Predictions of a model fitted to DFT for known or invented materials

Task: estimate the ML-r2SCAN result for LiBeYO3 [P-1] (absolute temperature 300 K).
Answer: frequency below which heat is carried (50%) 66.3 cm-1

Task: estimate the ML-r2SCAN result for YScIn2O6 [R3] (absolute temperature 300 K).
Answer: frequency below which heat is carried (50%) 59.0 cm-1